Surrogate-model predictions

formula & space group & case & functional & result \\
\hline
silicon & - & Te on Si's site next to interstitial Co & ML-HSE06 & binding energy (attraction positive) for Te_Si(0) + Co_i(+1) → Te_Si–Co_i(+1) 0.45 eV \\
beta-Ga2O3 & C2/m & complex of phosphorus substituting for oxygen and a Ta_Ga substitution & ML-HSE06 & energy gain upon P_O(+5) + Ta_Ga(+2) → P_O–Ta_Ga(+7) -2.46 eV \\
C & Fd-3m & S on C's site next to interstitial vanadium (V, which isn't a vacancy) & surrogate HSE06 hybrid DFT & binding energy (positive = bound) for (S$_\text{C}$–vanadium$_\text{i}$)[2+] formed from S$_\text{C}$[1+] + vanadium$_\text{i}$[1+] 0.4 eV \\
bixbyite In2O3 & - & substitutional Mo on the In site immediately neighbouring Ti at a site normally held by In & estimated HSE06 & energy released by the reaction Mo_In(+2) + Ti_In(+1) → Mo_In–Ti_In(+3) -0.54 eV \\
wurtzite GaN & - & interstitial Mn beside a F interstitial & estimated HSE06 & binding energy of the pair in charge state -1 0.48 eV \\
CuAu-I ordered InGaAs2 & P-4m2 & complex of Al replacing a Ga atom and substitutional Mo on the Ga sublattice, an ordered alloy & ML-HSE06 & fixed-charge binding energy for Al_Ga(0) + Mo_Ga(+1) → Al_Ga–Mo_Ga(+1) -0.01 eV \\
HfZrO4 & Pc & single Li interstitial as a nearest neighbour of a single O interstitial, an ordered alloy & surrogate HSE06 & energy released by the reaction Li_i(+1) + O_i(-2) → Li_i–O_i(-1) 0.71 eV \\
corundum (Al2O3) & - & Sc at a site normally held by Al as a nearest neighbour of one Si atom in place of a host Al atom & estimated HSE06 & binding energy with the Fermi level at mid-gap 0.11 eV \\
4H-SiC & - & F_C substitution beside an Al_Si substitution & surrogate HSE06 & pair binding energy at total charge 0 1.39 eV \\
zinc-blende InP & - & Ga on P's site next to Si on In's site & estimated HSE06 & binding energy, neutral complex from neutral partners 1.35 eV \\
ferroelectric orthorhombic HfO2 & - & Ag_Hf-Hf_O pair & estimated HSE06 & energy gain upon Ag_Hf(-3) + Hf_O(+6) → Ag_Hf–Hf_O(+3) 4.51 eV \\
zinc-blende GaAs & F-43m & 1NN complex of Ca on the Ga sublattice with a single Ta atom replacing Ga & surrogate HSE06 & binding energy (positive if they attract) (Ca_Ga(-1) + Ta_Ga(+1) → Ca_Ga–Ta_Ga(0)) 0.36 eV \\
zinc-blende ZnTe & - & N atom at an interstitial site beside a F interstitial & surrogate HSE06 & binding energy (positive if they attract) (F_i(-1) + N_i(0) → F_i–N_i(-1)) 0.33 eV \\
m-ZrO2 & - & substitutional Be on the Zr sublattice paired with the Zr vacancy & estimated HSE06 & reaction energy gain for Be_Zr(-1) + v_Zr(0) → Be_Zr–v_Zr(-1) 1.34 eV \\
wurtzite ZnO & - & single Zn interstitial directly beside a single H interstitial & ML-predicted HSE06 & binding energy (attraction positive) for H_i(+1) + Zn_i(+2) + 2 e⁻ → H_i–Zn_i(+1) -0.23 eV \\
α-quartz SiO2 & - & Cu_Si-O_i complex & surrogate HSE06 & binding energy of the neutral pair 2.34 eV \\
tungstenite (WS2) & P63/mmc & single Mg atom replacing W as a nearest neighbour of the Mo_W substitutional defect & ML-predicted HSE06 & binding energy (positive if they attract) (Fermi level at mid-gap) -0.11 eV \\
zinc-blende GaSb & F-43m & Cl_Sb-Zn_Ga pair & surrogate HSE06 & E_B (neutral) 1.05 eV \\
3C-GaP & - & empty P lattice site and a single Cu atom replacing Ga side by side & ML-estimated HSE06 & pair binding energy at total charge +1 2.1 eV \\
beta-Si3N4 & - & nearest-neighbour configuration of substitutional P on the N site and the V_N defect & ML-predicted HSE06 & Fermi-level-dependent binding energy at the valence band's top -0.64 eV \\
BN & F-43m & interstitial Co next to interstitial H & estimated HSE06 & binding energy when E_F lies at the conduction band's bottom 0.64 eV \\
tetragonal SrTiO3 & I4/mcm & Si at a site normally held by Sr paired with the Si_Ti substitutional defect at nearest-neighbour distance & ML-HSE06 & binding energy for E_F pinned at mid-gap 0.17 eV \\
rock-salt MgO & - & substitutional arsenic on the magnesium sublattice paired with an iron atom occupying a magnesium site & surrogate HSE06 & neutral binding energy 0.63 eV \\
hexagonal La2O3 & P-3m1 & complex of carbon on the oxygen site and yttrium replacing a lanthanum atom & ML-HSE06 & binding energy of the -2 complex 0.14 eV \\
wurtzite AlN & - & nearest-neighbour pair of interstitial Cl and the Ga_Al substitutional defect & ML-estimated HSE06 & binding energy with the Fermi level at the conduction band's bottom 0.23 eV \\
sinoite (Si2N2O) & - & O at a N site next to a S atom occupying an O site & ML-estimated HSE06 & binding energy, neutral complex from neutral partners 0.36 eV \\
rutile SnO2 & - & Be_Sn-Si_Sn complex & surrogate HSE06 & association energy for Be_Sn(-2) + Si_Sn(0) → Be_Sn–Si_Sn(-2) 0.26 eV \\
rutile GeO2 & - & Te on O's site next to interstitial N & ML-predicted HSE06 & charge-neutral pair binding energy 0.11 eV \\
germanium & - & Si atom occupying a Ge site paired with Te replacing a Ge atom & ML-predicted HSE06 & binding energy (positive if they attract) (Fermi level at the valence band's top) -0.08 eV \\
zircon (ZrSiO4) & - & nearest-neighbour pair of P substituting for Si and a single Li interstitial & surrogate HSE06 & defect-pair binding energy for P_Si(-1) + Li_i(-1) → P_Si–Li_i(-2) 1.41 eV \\
ceria (CeO2) & - & As on O's site next to Sb on Ce's site & surrogate HSE06 & binding energy (positive if they attract) (As_O(+3) + Sb_Ce(+1) → As_O–Sb_Ce(+4)) 0.75 eV \\
fluorite CaF2 & - & sulfur in place of one fluorine atom paired with an oxygen atom at an interstitial site & estimated HSE06 & charge-neutral pair binding energy 2.49 eV \\